Estimates from a network trained on simulations (not simulated directly).

Ta6GaSn4N7 (Fd-3m), nitrogen vacancy hopping, path: the easiest by ML-r²SCAN on a learned potential's paths => activation barrier for hopping 1.99 eV
ZnPd3O7 (Pnma), (201) surface by ML-DFT (r2SCAN) => E_vac − E_VBM 6.56 eV
amorphous As69Sn31 oxide by ML-r²SCAN+rVV10 (remark: a learned potential made the glass) => Young's modulus E 60 GPa
Au(111)/B6O(10-11) contact by ML-r²SCAN+rVV10 with HSE06 band edges (remark: this method failed a lab check) => n-SBH 1.73 eV
non-crystalline SiLaTaZrOx (Si:La:Ta:Zr = 36:30:18:16) by ML-r²SCAN+rVV10 (remark: a learned potential made the glass) => formation energy E_f -3.35 eV atom⁻¹
amorphous Ge83C17 oxide by ML-r²SCAN with HSE06's shift (remark: a learned potential made the glass; this method failed a lab check) => estimated E_Tauc 5.12 eV
Gd3Bi5O12 (I-43m), at T = 300 K by ML-DFT (r2SCAN) => κ_lat without phonon-isotope scattering 1.57 W/(m K)
Pb2ZrO5 (I4/mmm) by ML-r²SCAN+rVV10 => effective mass of holes 1.24 m₀